Machine-learning estimates for known or invented materials.

Ba-doped Co at 800 K
functional: ML-r2SCAN meta-GGA
free energy of segregation to grain boundaries: -2.19 eV

Cd in Ni at 500 K
functional: ML-r2SCAN meta-GGA
free energy of segregation to grain boundaries: -0.74 eV